Estimated by a model fitted to DFT

Crystal; Symmetry; System; Theory; Remark; Result
zinc-blende BN; -; Be(i) diffusion, doubly positive; ML-predicted r2SCAN; -; migration barrier 1.72 eV
diamond-cubic Ge; Fd-3m; interstitial Cr next to interstitial O; estimated HSE06; shallow levels aren't counted; (+2/+1) defect level above the top of the valence band 0.15 eV
wurtzite AlN; -; Ni-As pair (Ni(i)–As(N)); ML-predicted HSE06; -; complex binding energy (positive if bound) for neutral pair from neutral constituents 0.42 eV
HfO2; Pca21; Ag on Hf's site next to Fe on Hf's site; surrogate HSE06; -; complex binding energy (positive if bound) for (Ag(Hf)–Fe(Hf)) (q = -3) formed from Ag(Hf) (q = -2) + Fe(Hf) (q = -1) 0.14 eV
ordered Hf0.5Zr0.5O2; Pc, No. 7; Si-Fe pair (Si(Hf)–Fe(Hf)), long-range-ordered alloy; estimated HSE06; -; complex binding energy (positive if bound) for (Fe(Hf)–Si(Hf)) (q = -1) formed from Fe(Hf) (q = -1) + Si(Hf) (q = 0) 0.26 eV
diamond cubic Si; Fd-3m, No. 227; Si-Ni pair (Si(i)–Ni(i)); ML-HSE06; shallow levels aren't counted; (0/-1) defect level above the top of the valence band 1.04 eV
rhombohedral perovskite AlLaO3; -; K-Ca pair (K(La)–Ca(Al)); ML-predicted HSE06; -; complex binding energy (positive if bound) for (Ca(Al)–K(La)) (q = +1) formed from Ca(Al) (q = +1) + K(La) (q = 0) 0.81 eV
4H-SiC; -; La-F pair (La(C)–F(C)); ML-predicted HSE06; -; complex binding energy (positive if bound) for (F(C)–La(C)) (q = +3) formed from F(C) (q = +2) + La(C) (q = +1) 1.66 eV
α-quartz SiO2; -; Li-Al pair (Li(i)–Al(Si)); ML-predicted HSE06; -; complex binding energy (positive if bound) for (Al(Si)–Li(i)) (q = 0) formed from Al(Si) (q = -1) + Li(i) (q = +1) 1.28 eV
rock-salt TiN; -; vacancy-mediated Nb diffusion on the N sublattice; ML-estimated r2SCAN; -; migration barrier 3.79 eV
molybdenite (MoS2); P6_3/mmc, No. 194; vacancy-Zn pair (V(S)–Zn(Mo)); ML-predicted HSE06; shallow levels aren't counted; (0/-1) defect level above the top of the valence band 0.49 eV
bixbyite In2O3; Ia-3, No. 206; Mo-Li pair (Mo(In)–Li(In)); ML-predicted HSE06; -; complex binding energy (positive if bound) for neutral pair from neutral constituents 4.52 eV
wurtzite GaN; -; Re-C pair (Re(Ga)–C(Ga)); ML-HSE06; shallow levels aren't counted; (+3/+2) defect level above the top of the valence band 1.44 eV
monoclinic ZrO2; P2_1/c, No. 14; Cr-F pair (Cr(i)–F(O)); ML-HSE06; -; complex binding energy (positive if bound) for (F(O)–Cr(i)) (q = -1) formed from F(O) (q = 0) + Cr(i) (q = -1) 0.55 eV
cubic CdTe; -; Zn-P pair (Zn(Cd)–P(Te)); surrogate HSE06; shallow levels aren't counted; (+1/-1) defect level above the top of the valence band 0.2 eV
zinc-blende Si0.5Ge0.5; -; vacancy-Co pair (V(Ge)–Co(Si)), long-range-ordered alloy; ML-HSE06; -; complex binding energy (positive if bound) for neutral pair from neutral constituents 1.44 eV